Neural-network predictions for possibly hypothetical materials

BaLaAu4 in I-4m2 by ML-DFT-r2SCAN -> T_Debye 131 K
MnRh4Pt5 in P4/mmm by ML-DFT-r2SCAN -> T_Debye 347 K
Pu3HfSn2O12 in P-1 by ML-r2SCAN+U -> T_Debye 392 K
BaVAu2Zn2 in P-3m1 by ML-DFT-r2SCAN -> T_Debye 197 K
Rh2Ta3Ru in P-3 by ML-DFT-r2SCAN -> T_Debye 292 K
V10Te4Ir8Pd3Pt2 in Immm by ML-DFT-r2SCAN -> T_Debye 301 K
HoRu2Ga2 in I4/mmm by ML-DFT-r2SCAN -> T_Debye 247 K
La4PtIr2 in P21/m by ML-DFT-r2SCAN -> T_Debye 155 K
Ta2NbTe9P3Se3 in C2/c by ML-r2SCAN+rVV10 -> T_Debye 166 K
Mo3Co2B in Fd-3m by ML-DFT-r2SCAN -> T_Debye 495 K
CaZr2Cu4 in I4/mmm by ML-DFT-r2SCAN -> T_Debye 298 K
SmTiO3H in C2/m by ML-DFT-r2SCAN -> T_Debye 457 K
Sc3GeN in Cmcm by ML-DFT-r2SCAN -> T_Debye 552 K
TiNiCdZn in I-4m2 by ML-DFT-r2SCAN -> T_Debye 307 K
Y3ZrGa4 in Cmmm by ML-r2SCAN+rVV10 -> T_Debye 286 K
Tm5Mg2S8 in I4/mmm by ML-r2SCAN+rVV10 -> T_Debye 355 K
Zr9Ti2GaIr2Pt6 in Pmm2 by ML-DFT-r2SCAN -> T_Debye 273 K
Re3CoOs in Amm2 by ML-DFT-r2SCAN -> T_Debye 420 K
Li8TaSe6 in P-1 by ML-DFT-r2SCAN -> T_Debye 269 K
Hf12InGa2Si9 in P4mm by ML-DFT-r2SCAN -> T_Debye 365 K
BaCaMnTe3 in C2/m by ML-DFT-r2SCAN -> T_Debye 192 K
CuPt2Zn3Sn2 in P3m1 by ML-DFT-r2SCAN -> T_Debye 223 K
Li14Bi3Sb3N4 in R-3m by ML-r2SCAN+rVV10 -> T_Debye 327 K
BaAlAg in P-62m by ML-DFT-r2SCAN -> T_Debye 181 K